Surrogate-model predictions

ML-estimated r2SCAN+rVV10 run on cubic RuAl (100)/tetragonal BaHfN2 (001) interface (remark: this method failed a lab check: work of separation) finished: work of separation = 2.01 J/m²
ML-estimated r2SCAN+rVV10 run on tetragonal BaMoO4 (001)/cubic CsCl (100) interface finished: work of separation = 0.57 J/m²
ML-estimated r2SCAN+rVV10 run on cubic Mo3Ga (111)/tetragonal PtS (100) interface (remark: this method failed a lab check: work of separation) finished: work of separation = 3.41 J/m²
ML-estimated r2SCAN+rVV10 run on TaN-ended TaN (11−21) (ε-TaN structure)–Os (0001) interface (remark: this method has passed no lab check, and failed one on pairs that react) finished: work of separation = 3.65 J/m²